triclinic YBiH10C12Se8O8 (space group P-1, triclinic)
functional: ML-r2SCAN+rVV10
mean electron mass: 1.75 m_e